Zr5NiBi3 in #193
functional: ML-r2SCAN meta-GGA
absorption cross section per unit volume of a small sphere in water from 700 to 1350 nm: 5.31 μm²/μm³

NbCuIn in P-62m
functional: ML-r2SCAN meta-GGA
absorption cross section per unit volume of a small sphere in water from 700 to 1350 nm: 4.32 μm²/μm³